Surrogate-model predictions

ZrRh3(100) [Pm-3m]/LaTe(100) [Fm-3m] by ML-r2SCAN+rVV10 -> ideal work of separation (W_sep) 2.8 J m⁻²
interface between Na(110) and O-terminated PdCoO2(0001) by ML-r2SCAN+rVV10 (remark: this method has passed no lab check, and failed one on pairs that react) -> separation work 3.4 J m⁻²
MoSi2(001) [I4/mmm]/ZrN(100) [Fm-3m] by ML-r2SCAN+rVV10 -> ideal work of separation (W_sep) 3.1 J m⁻²
LiPd(0001) [P-6m2]/MgB2(10-11) [P6/mmm] by ML-r2SCAN+rVV10 -> ideal work of separation (W_sep) 2.7 J m⁻²